| Compound | Symmetry | Functional | Result |
|---|---|---|---|
| EuNaP<sub>3</sub>O<sub>9</sub> | P-1, triclinic | ML-hybrid DFT (HSE06) | electronic permittivity 2.44 |
| AuLiSe | Fddd, orthorhombic | ML-DFT (r2SCAN) | electronic permittivity by r2SCAN 6.91 |
| PaKI<sub>6</sub> | R-3m, rhombohedral | ML-DFT (r2SCAN) | electronic permittivity 4.15 |
| CaLi<sub>2</sub>SrF<sub>6</sub> | I-4, tetragonal | ML-hybrid DFT (HSE06) | electronic permittivity 2.05 |